{"compound": "Pna21 CdP2(110) on Ia-3d Gd3Ga5O12(110)", "method": "ML-r2SCAN+rVV10 with HSE06 band edges", "remark": "4f levels left out", "valence offset (film less substrate) [eV]": 2.72}
{"compound": "GaN/In0.1875Al0.5Ga0.3125N heterojunction grown on ZnO(0001)", "method": "ML-HSE06 + spin-orbit coupling", "remark": "this method failed a lab check", "hole barrier from the first layer into the second [eV]": 0.17}
{"compound": "BiOsMoO7(001)", "space_group": "#4", "method": "ML-r²SCAN", "ionization potential [eV]": 6.86}
{"compound": "Tl10TcAg2IrAu2", "space_group": "#13", "method": "ML-r²SCAN", "plasma frequency [eV]": 2.81}
{"compound": "Cu(001) on rock salt-structured BaO(110)", "method": "ML-r2SCAN+rVV10 with HSE06 band edges", "electron barrier [eV]": 0.76}
{"compound": "K5CuAgHgAs3", "space_group": "#47", "method": "ML-r2SCAN and r2SCAN+rVV10", "static dielectric constant": 10.5}
{"compound": "Sr2Ge5N8", "space_group": "Cc", "method": "ML-r²SCAN", "estimated band gap [eV]": 2.60}
{"compound": "ScSe contact to c-BN(110)", "method": "ML-r2SCAN with HSE06 band edges", "remark": "this method failed a lab check", "electron barrier [eV]": 2.61}
{"compound": "SmAl8Ga2TeAs11", "space_group": "#164", "method": "ML-r2SCAN+rVV10", "shear modulus [GPa]": 35.4}
{"compound": "Ag2Au3", "space_group": "Pnma", "method": "ML-r²SCAN", "plasma frequency [eV]": 7.17}
{"compound": "Pb(001) on C(111) (diamond type)", "method": "ML-r2SCAN+rVV10", "remark": "this method failed a lab check", "work of separation [J/m²]": 0.43}
{"compound": "Nb6AlSn(211)", "space_group": "#200", "method": "ML-GGA-PBEsol", "surface energy [J/m²]": 2.15}